Learned estimates of DFT results for real and hypothetical materials (not first-principles results)

[ML-r2SCAN+rVV10] film of tetragonal BiOF(001) on cubic Ge(110): shortest distance across = 1.99 Å